Cd₂Ti in P6/mmm, No. 191 was studied in ML-DFT (r2SCAN), where its bulk modulus K equals 83 GPa.